Machine-learning estimates, not calculations

A beryllium–nitrogen defect pair (Be(Hf)–Nᵢ) in monoclinic HfO₂ (space group P2₁/c, No. 14) was studied in surrogate HSE06, where its E_b (E_F at the CBM, isolated defects minus complex) equals -0.75 eV.